Surrogate-model predictions

ML-predicted r²SCAN+rVV10 run on hexagonal Lu(101̄0) on an orthorhombic NbB(010) substrate finished: work of separation = 3.76 J/m²
ML-predicted r²SCAN+rVV10 run on tetragonal TiAlN₂(001) [rock salt (100)] on a cubic Cu₃NbSe₄(100) substrate (remark: this method failed a lab check: work of separation) finished: work of separation = 1.61 J/m²
ML-predicted r²SCAN+rVV10 run on hexagonal V₂AlC(0001) on a hexagonal LaGa₂(0001) substrate finished: work of separation = 3.95 J/m²
ML-predicted r²SCAN+rVV10 run on tetragonal SrBr₂(110) on a trigonal MgI₂(0001) substrate finished: work of separation = 0.18 J/m²
ML-predicted r²SCAN+rVV10 run on cubic VIr₃(100) on a hexagonal LaGa₂(0001) substrate finished: work of separation = 4.16 J/m²
ML-predicted r²SCAN+rVV10 run on I41md TaAs(001) on F-43m AlSb(100) (remark: this method failed a lab check: work of separation) finished: work of separation = 2.85 J/m²
ML-predicted r²SCAN+rVV10 run on tetragonal CuMnAs(001) on a rhombohedral SrSn₂As₂(0001) substrate finished: work of separation = 1.4 J/m²
ML-predicted r²SCAN+rVV10 run on P-3m1 Co2AlSi2(0001) on F-43m CdTe(100) (remark: this method failed a lab check: work of separation) finished: work of separation = 0.62 J/m²